Estimates from a network trained on simulations for possibly hypothetical materials (not simulated directly)

Formula, Space group, System, Theory, Remark, Result
P63/mmc Tc(0001) on Cmc21 Sr2Nb2O7(010), -, -, ML-r2SCAN+rVV10 with HSE06 band edges, this method failed a lab check, Schottky barrier to the conduction band -0.06 eV
Tl3Bi2CrS6, C2/m, at 300 K, ML-r2SCAN+rVV10, -, k_L (no isotope scattering) 0.96 W/(m K)
glassy As5Sb29Se66 (at.%), -, -, ML-r2SCAN with HSE06's shift, a learned potential made the glass; this method failed a lab check, predicted optical band gap E_g from the Tauc plot 1.29 eV
A15 tungsten, -, single zirconium impurity atom, ML-r2SCAN, -, heat of solution with respect to the pure elemental solute 0.54 eV
tetragonal Ru2PaGe2, "I4/mmm, No. 139", -, "ML-r2SCAN, quasi-harmonic to first order", -, r2SCAN-calculated average linear thermal expansivity at T = 300 K 7.8 10⁻⁶/K
tetragonal rubidium hexafluoroplatinate(IV), "P4_2/nmc, No. 137", -, ML-GW (G0W0@r2SCAN), -, predicted band gap 6.81 eV
tetragonal BiMnBaF, "P4/nmm, No. 129", -, ML-r2SCAN+rVV10, without LO-TO splitting, highest-frequency Γ mode without LO–TO splitting 239 1/cm
orthorhombic CuInO5Nb, "Pnma, No. 62", -, ML-r2SCAN and HSE06, -, electronic part of the relative permittivity (ε_el) 4.25
cubic ordered ZnTe0.25Se0.75, "P-43m, No. 215", vanadium at the Zn position, ML-HSE06, further charges may be stable, ε(0/+1) − E_v 0.96 eV
glassy Ga14As13Se55S18 (at.%), -, -, ML-HSE06, a learned potential made the glass, predicted energy gap excluding band tails 1.97 eV
trigonal LuLi3Ge3As8, "P-3m1, No. 164", -, ML-r2SCAN, -, m_h 0.44 m_e
rhombohedral TiCa4O5, "R-3, No. 148", -, ML-PBEsol+U, without LO-TO splitting, highest-frequency Γ mode without LO–TO splitting 513 1/cm